monoclinic Zn3BiSb in C2/m | ML-r2SCAN | resistivity–mean free path product (ρλ) 54.1 ×10⁻¹⁶ Ω m²
ScRh4Ga3 in P4/mmm | ML-r2SCAN | resistivity–mean free path product (ρλ) 20.8 ×10⁻¹⁶ Ω m²
tetragonal Fe5Ni15Te3As4Se9 in I4mm | ML-r2SCAN | resistivity–mean free path product (ρλ) 28.5 ×10⁻¹⁶ Ω m²
tetragonal ScRh14Ge in P4/mmm | ML-r2SCAN | resistivity–mean free path product (ρλ) 8.5 ×10⁻¹⁶ Ω m²
orthorhombic ordered TaW0.5Mo1.5 in Cmmm | ML-r2SCAN | resistivity–mean free path product (ρλ) 8.5 ×10⁻¹⁶ Ω m²
triclinic Sc6Sb3P2Mg in P1 | ML-r2SCAN | resistivity–mean free path product (ρλ) 36.6 ×10⁻¹⁶ Ω m²
trigonal Pd13Ge9 in P-3m1 | ML-r2SCAN | resistivity–mean free path product (ρλ) 22.1 ×10⁻¹⁶ Ω m²
monoclinic Rh4AgSi3 in Pm | ML-r2SCAN | resistivity–mean free path product (ρλ) 18.2 ×10⁻¹⁶ Ω m²
hexagonal LiScPd4Al2 in P-6m2 | ML-r2SCAN | resistivity–mean free path product (ρλ) 10.5 ×10⁻¹⁶ Ω m²
cubic Sc4InMn in F-43m | ML-r2SCAN | resistivity–mean free path product (ρλ) 48.4 ×10⁻¹⁶ Ω m²
tetragonal ScTiCo2Cu2Al2 in P-4m2 | ML-r2SCAN | resistivity–mean free path product (ρλ) 19.4 ×10⁻¹⁶ Ω m²
monoclinic Ti2Ni3As4 in C2/m | ML-r2SCAN+rVV10 | resistivity–mean free path product (ρλ) 19.2 ×10⁻¹⁶ Ω m²
tetragonal NbCrPt in I-4 | ML-r2SCAN | resistivity–mean free path product (ρλ) 23.9 ×10⁻¹⁶ Ω m²
trigonal MgTi3Te in P-31m | ML-r2SCAN | resistivity–mean free path product (ρλ) 30.9 ×10⁻¹⁶ Ω m²
tetragonal Sc6GeP2Se3 in P41 | ML-r2SCAN | resistivity–mean free path product (ρλ) 20.0 ×10⁻¹⁶ Ω m²
Mg2TiIn4 in I4/mmm | ML-r2SCAN | resistivity–mean free path product (ρλ) 19.3 ×10⁻¹⁶ Ω m²